Properties predicted by machine learning for known or invented materials (not calculations):

## GaAs0.6875Sb0.3125/In0.5Ga0.5As on In0.875Ga0.125P(110)
ML-HSE06 + SOC results
remark: this method failed a lab check
VBM of GaAs0.6875Sb0.3125 relative to In0.5Ga0.5As: 0.27 eV

## Cs2Sr2UO6 (space group No. 12)
ML-HSE06 hybrid DFT results
estimated band gap: 4.21 eV

## TlNO3 (space group Pbcm)
ML-r2SCAN meta-GGA results
remark: without LO-TO splitting
highest Γ-point phonon frequency: 1357 1/cm

## Na3SbO4(10-1) slab (space group No. 13)
ML-r²SCAN+rVV10 results
surface energy σ: 0.82 J m⁻²

## non-crystalline aluminum silicon oxynitride (Si/(Al+Si) = 0.03, N/(N+O) = 0.39)
ML-r²SCAN+rVV10 results
remark: a learned potential made the glass
modulus of elasticity: 193 GPa

## Sr2FeTiO6 (space group No. 166), Fe–Sr antisite pair, charge: 0
ML-r²SCAN+U results
formation energy of a close antisite pair: 4.81 eV

## KNbO(SeO3)2 (space group No. 36), N-on-Se substitution
ML-HSE06 hybrid DFT results
remark: further charges may be stable
acceptor level (−/0) above E_v: 1.92 eV

## Zr8C3ON4 (space group No. 166)
ML-r2SCAN meta-GGA results
rigidity modulus: 163 GPa

## In3P (space group No. 57)
ML-r²SCAN+rVV10 results
enthalpy of formation: -0.09 eV/atom

## Ba2Nd2Zn2Po5O2 (space group No. 143)
ML-r2SCAN meta-GGA results
ε_∞: 8.3

## CO(001) slab (space group No. 62)
ML-r²SCAN+rVV10 results
surface energy σ: 0.07 J m⁻²

## anti-rutile-structured dititanium nitride (101) covered by iridium(111)
ML-r²SCAN+rVV10 results
remark: this method failed a lab check
reversible work per unit area to separate the interface into two free surfaces: 4.34 J m⁻²

## Y6Sb4O12Se3 (space group No. 227)
ML-r2SCAN meta-GGA results
CBM effective mass: 0.58 m_0

## Cs5AgAsP (space group P-1)
ML-r²SCAN+rVV10 results
enthalpy of formation: -0.45 eV/atom

## Ta on ZnO(10-10)
ML-r2SCAN meta-GGA results
interface energy: -0.93 J m⁻²

## LiTaO3 (space group No. 161), P-on-O substitution, growth conditions most conducive to defect formation
ML-r²SCAN with HSE06 band edges results
remark: further charges may be stable
formation energy (E_F = E_g/2): 2.06 eV